Predictions of a model fitted to DFT (not first-principles results)

When Ba2P2Se6 (space group P21/c, #14) is calculated with ML-r2SCAN and r2SCAN+rVV10, the static k value is 9.5.